Estimates, from a fitted model

Table. ML-estimated lattice constant c [Å].
samarium cobalt aluminum sulfide (Sm3CoAlS7) [P6_3, No. 173] is 5.92
PbFBr0.6I0.4 [P4/nmm] is 8.97
Cr2GaAs0.35C0.65 [P6_3/mmc, No. 194] is 12.57
intermetallic GdCu4Sn8 [I4/mmm, No. 139] is 11.40
Al4BRh6 [P6_3/mmc, No. 194] is 5.67
As2Ho6Mo [P-62m, No. 189] is 5.87